Estimates for ideal, clean interfaces

Task: estimate the ML-estimated r²SCAN+rVV10 result for Pm-3m PrCd(111) on P63/mmc Ta2AlC(0001).
Answer: work of separation 3.06 J/m²

Task: estimate the ML-estimated r²SCAN+rVV10 result for I4/mcm Zr2Ni(110) on R-3m TlBiTe2(0001) (remark: this method failed a lab check: work of separation).
Answer: work of separation 2.06 J/m²

Task: estimate the ML-estimated r²SCAN+rVV10 result for the cubic SrHg (100)/Ruddlesden-Popper Ca₃Ti₂O₇ (100) interface (remark: this method failed a lab check: work of separation).
Answer: work of separation 1.27 J/m²

Q: What does ML-estimated r²SCAN+rVV10 give for F-43m ZnTe(111)A on R-3c Al2O3(0001)?
A: The work of separation is 0.51 J/m².

Task: estimate the ML-estimated r²SCAN+rVV10 result for the tetragonal AlInAs₂ (100) [zincblende (110)]/cubic BaSnO₃ (110) interface.
Answer: work of separation 1.92 J/m²

Task: estimate the ML-estimated r²SCAN+rVV10 result for the fcc Al (111)/rosiaite-type PbSb₂O₆ (101̄1) interface (remark: this method failed a lab check: work of separation).
Answer: work of separation 2.24 J/m²

Task: estimate the ML-estimated r²SCAN+rVV10 result for the hexagonal NbN (101̄0)/cubic TmMg (110) interface.
Answer: work of separation 3.31 J/m²

Q: What does ML-estimated r²SCAN+rVV10 give for the orthorhombic LaInO₃ (100)/cubic GeTe (110) interface?
A: The work of separation is 1.05 J/m².

Q: What does ML-estimated r²SCAN+rVV10 give for the orthorhombic SrCaSi (001)/hexagonal GaS (0001) interface?
A: The work of separation is 0.79 J/m².

Q: What does ML-estimated r²SCAN+rVV10 give for the cubic ScPt₃ (111)/CsCl-type YbPd (111) interface?
A: The work of separation is 3 J/m².

Task: estimate the ML-estimated r²SCAN+rVV10 result for I4/m Hf5Te4(110) on Cc Cu2GeS3(010) (remark: this method failed a lab check: work of separation).
Answer: work of separation 1.04 J/m²

Q: What does ML-estimated r²SCAN+rVV10 give for the hexagonal Mo₂GaC (101̄0)/cubic ScPdSb (100) interface (remark: this method failed a lab check: work of separation)?
A: The work of separation is 1.62 J/m².

Task: estimate the ML-estimated r²SCAN+rVV10 result for Fm-3m ScSb(100) on I4/mcm RbN3(001) (remark: this method failed a lab check: work of separation).
Answer: work of separation 0.49 J/m²

Task: estimate the ML-estimated r²SCAN+rVV10 result for the orthorhombic SrN₆ (113)/orthorhombic SrCaSi (100) interface.
Answer: work of separation 0.54 J/m²

Q: What does ML-estimated r²SCAN+rVV10 give for the rhombohedral MgPSe₃ (0001)/phase III KNO₃ (112̄0) interface?
A: The work of separation is 0.21 J/m².

Q: What does ML-estimated r²SCAN+rVV10 give for P63/mmc Pt2B(10-10) on Pnma CaH2(001) (remark: this method failed a lab check: work of separation)?
A: The work of separation is 2.01 J/m².

Q: What does ML-estimated r²SCAN+rVV10 give for the cubic LaS (100)/trigonal Ta₂C (011̄1) interface?
A: The work of separation is 1.75 J/m².

Q: What does ML-estimated r²SCAN+rVV10 give for the α2-Ti₃Al (101̄0)/tetragonal TaP (001) interface?
A: The work of separation is 4.73 J/m².

Q: What does ML-estimated r²SCAN+rVV10 give for the B20 PdGa (110)/hexagonal TaB₂ (101̄1) interface?
A: The work of separation is 2.39 J/m².

Task: estimate the ML-estimated r²SCAN+rVV10 result for the cubic TaN (100)/tetragonal BaS₃ (001) interface (remark: this method failed a lab check: work of separation).
Answer: work of separation 1.63 J/m²

Q: What does ML-estimated r²SCAN+rVV10 give for F-43m GaAs(110) on I41/a SrZnF4(001)?
A: The work of separation is 0.79 J/m².

Task: estimate the ML-estimated r²SCAN+rVV10 result for the C15 PrMg₂ (100)/tetragonal FePt (001) interface.
Answer: work of separation 3.87 J/m²

Q: What does ML-estimated r²SCAN+rVV10 give for I4/mcm Nb5Si3(110) on Pm-3m CsPbF3(100) (remark: this method failed a lab check: work of separation)?
A: The work of separation is 1.7 J/m².

Task: estimate the ML-estimated r²SCAN+rVV10 result for the hexagonal ZnO (112̄0)/monoclinic InTaO₄ (110) interface.
Answer: work of separation 1.12 J/m²